Estimates only: a machine-learned model predicted what each named method would give, and no value below is a calculation or measurement. Some random noise has been added.

We consider the Sc_Si substitutional defect and a single Ga atom replacing Si on neighbouring sites in SiGe (F-43m), for which the estimated HSE06 neutral complex binding energy is about 0.32 eV.
Evaluating the relaxed separation work (lower of the values for leaving the impurity on the film or on the substrate) for Pd(001) on IrO2(110) (rutile structure) with B at 1.08 monolayer coverage where the two meet (remark: this method has passed no lab check, and failed one on pairs that react) with estimated r2SCAN+rVV10 gives 3.28 J/m2.
Within the estimated HSE06 approximation, the neutral-state binding energy for substitutional Zn on the Si site as a nearest neighbour of an interstitial Na atom in silicon takes the value 1.6 eV.
For a vacancy decorated with two Sn and one Zn on adjacent substitutional sites in silicon (remark: all defects neutral), we find the estimated HSE06 cumulative binding energy to be 3.89 eV.
In the case of the 1NN complex of one N atom in an interstitial position with the Pt interstitial in La2O3 (P-3m1), the binding energy (drop in energy from two distant neutral defects to one neutral pair) from estimated HSE06 is about 3.6 eV.
